Estimated by a model fitted to DFT

SiC, Na on the C site paired with a C vacancy with charge +1, 3C; ML-HSE06; kinetic barrier to long-range diffusion: 4.86 eV